Q: What does ML-r²SCAN give for AsB4P3 (space group No. 31) (temperature: 300)?
A: The lattice contribution to the thermal conductivity at 300 K (directional average, single isotope per element, r2SCAN + BTE) is 251 W/m·K.

Task: estimate the ML-r²SCAN result for AsNbO5 (space group No. 85) (T = 300 K).
Answer: lattice thermal conductivity without isotope scattering 9.5 W/m·K

Q: What does ML-r²SCAN give for BaSnGe (space group Pnma)?
A: The K0 is 27.2 GPa.

Task: estimate the ML-r²SCAN result for Sc5Si3/GaN(10-10).
Answer: areal energy density of the interface -0.20 J m⁻²

Task: estimate the ML-HSE06 + SOC result for an AlAs1−xSbx (x = 0.625)/GaAs1−xSbx (x = 0.75) heterostructure (substrate: AlP(001)) (remark: this method failed a lab check).
Answer: Ev(AlAs0.375Sb0.625) - Ev(GaAs0.25Sb0.75) -0.59 eV

Task: estimate the ML-r2SCAN with HSE06 band edges result for the V_Ga defect in Ga2MgO6Sn (space group No. 148) (remark: further charges may be stable).
Answer: acceptor ionization energy (-/0) 2.02 eV

Task: estimate the ML-r2SCAN+U and HSE06 result for Mn6NiO16S2Sn (space group No. 187).
Answer: εs 10.4

Q: What does ML-r²SCAN give for O7Sc3V (space group No. 164)?
A: The r2SCAN high-frequency relative permittivity is 5.59.

Task: estimate the ML model of the study of adsorption in HSE06+D4 (starting from r2SCAN's structures) result for a (2-1-12)-oriented surface of Au4Mn5NbNi (space group No. 162).
Answer: O* adsorption energy ΔE_ads (hybrid DFT, HSE06+D4) -1.41 eV

Task: estimate the ML-r²SCAN result for a (0001)-oriented surface of Ca2Ho2Ru3 (space group No. 166).
Answer: work function Φ 2.65 eV

Q: What does ML-r2SCAN+rVV10 with HSE06 band edges give for single-layer MoTe2 supported on VTe2 (remark: this method failed a lab check)?
A: The barrier height ΦBn is 1.02 eV.

Task: estimate the ML-r2SCAN+rVV10 result for amorphous H57P16N12C15 at 2.203 g/cm³ (remark: a learned potential made the glass).
Answer: ΔEf -0.12 eV per atom

Task: estimate the ML-r2SCAN+rVV10 result for a (001)-oriented surface of CaO3Sr (space group No. 129).
Answer: ionisation energy 4.34 eV

Task: estimate the ML-r2SCAN+rVV10 result for the (11-20) surface of Zn2TiO4 (space group R-3).
Answer: ionisation energy 7.07 eV

Task: estimate the ML-r2SCAN+rVV10 result for P42/nmc ZrO2(001) on F-43m AlP(110) (remark: this method failed a lab check).
Answer: work of interfacial separation 1.35 J m⁻²

Q: What does ML-r²SCAN give for a (151)-oriented surface of CoGdSi2 (space group No. 63)?
A: The surface energy is 1.59 J m⁻².

Task: estimate the ML-r²SCAN result for KYbS2 (space group R-3m).
Answer: K0 45.2 GPa

Task: estimate the ML model of the study of adsorption in HSE06+D4 (starting from r2SCAN's structures) result for a (010)-oriented surface of CaN5Ti4 (space group No. 71).
Answer: H* adsorption energy ΔE_ads (hybrid DFT, HSE06+D4) -0.29 eV

Task: estimate the ML-r2SCAN with hybrid band edges result for the La0.6Zr0.4O1.46N0.16/4H-SiC insulator-semiconductor interface (remark: a learned potential made the glass; this method failed a lab check).
Answer: conduction-band offset ΔEc (La0.6Zr0.4O1.46N0.16 minus 4H-SiC) 0.24 eV

Task: estimate the ML-r²SCAN result for BBaBiO4 (space group No. 2).
Answer: electron effective mass 1.23 m_e

Task: estimate the ML-r²SCAN result for Cs4O4Ru (space group No. 12).
Answer: shear modulus G 11.2 GPa

Task: estimate the ML-r2SCAN with HSE06 band edges result for the As_i defect in BBaBiS4 (space group No. 12) (under the most favorable growth conditions for the defect) (remark: further charges may be stable).
Answer: E_form (EF at midgap) 1.22 eV

Task: estimate the ML-r2SCAN+rVV10 result for a (110)-oriented surface of CeCl6I6Se8Th (space group No. 2).
Answer: ionisation energy 6.02 eV

Task: estimate the ML-DD-r2SCANH with spin-orbit coupling result for CuGaMg2Te4 (space group No. 121).
Answer: predicted VBM–CBM gap 1.99 eV

Q: What does ML-HSE give for the H_i defect in Hg3MgTe4 (space group No. 215) (remark: further charges may be stable)?
A: The (0/+) charge transition level above the VBM is 0.78 eV.

Task: estimate the ML-r2SCAN with HSE06 band edges result for the O_As defect in As4BaMg5 (space group No. 164) (remark: further charges may be stable).
Answer: (0/+) charge transition level above the VBM 1.35 eV

Task: estimate the ML model of the study of a defect (r2SCAN+rVV10, against HSE06's band edges, with one trapped carrier's self-interaction removed) result for the N_Te defect in Mg4Se3Te (space group No. 25) (remark: further charges may be stable).
Answer: defect formation energy (DFE) with EF at the center of the band gap, under defect-favoring growth conditions 1.44 eV

Task: estimate the ML-HSE result for CF2O3Pb2Rb2Te (space group No. 187).
Answer: predicted VBM–CBM gap 1.94 eV

Task: estimate the ML-HSE06 + SOC result for Al0.5625Ga0.4375Sb/In0.6875Ga0.3125As on GaAs(001) (remark: this method failed a lab check).
Answer: Ev(Al0.5625Ga0.4375Sb) - Ev(In0.6875Ga0.3125As) 0.67 eV

Q: What does ML-r²SCAN give for B8Hg4Sc2Zr3 (space group No. 38)?
A: The plasma frequency ωp is 3.77 eV.

Q: What does an ML model of the study of a defect (r2SCAN+rVV10, against HSE06's band edges, with one trapped carrier's self-interaction removed) give for the Sb_P defect in phenakite-type beryllium phosphorus nitride (remark: further charges may be stable)?
A: The defect formation energy (DFE) with EF at the center of the band gap, under defect-favoring growth conditions is 3.45 eV.

Q: What does an ML model of the study of a defect (r2SCAN, against HSE06's band edges) give for the W_Nb defect in BaNb6O16 (space group No. 38) (remark: further charges may be stable)?
A: The defect formation energy (DFE) with EF at the center of the band gap, under defect-favoring growth conditions is -1.38 eV.